These calculated values have been blurred a little, so none is exact

Crystal; Space group; System; Method; Result
wurtzite GaN; P63mc; Cd on Ga's site next to Sn on Ga's site; approximate HSE06; binding energy (Fermi level at the valence band's top) -0.14 eV
alpha-Al2O3; R-3c; C on O's site next to N on O's site; approximate HSE06; energy of the -2/-3 transition below the conduction band bottom 2.52 eV